Estimates, from a fitted model

# ML-estimated bandgap [eV]; ML-estimated shear modulus [GPa]; ML-estimated melting point [K]
Sn0.98Pr0.02O2 | 3.88, 99, 2148
Gd0.8Sc0.2F3 | 8.33, 42.3, 1351
Ge1 Sb1 Te3 | 0.43, 15.4, 782
Br1 O9 Sm1 V2 | 2.73, 26.9, 1047
C2 Cd1 N2 S2 | 4.04, 8.0, 556
AgSb0.2Cr0.8Se2 | 0.52, 21.7, 1155
Nd4S0.08Se2.92O4 (space group Amm2) | 1.94, 36.3, 1794
Ba1.92Cd0.08SiSe4 | 2.91, 16.6, 1477
W0.98Mo0.02O3 | 2.76, 82, 1656
Te0.04RuSe1.92 | 0.85, 98, 1730
Cu2Cd0.92Hg0.08GeSe4 | 1.12, 23.3, 1073
NdIO | 4.45, 23.1, 1691
Lu1 Na1 Se3 Ti1 | 0.98, 26.6, 1527
Be1 O10 Sm2 Y4 | 5.43, 69, 2269
As1 In2 Li1 Mn1 Se6 | 1.62, 15.5, 956
Cs2 Ge1 Te3 | 1.36, 5.7, 847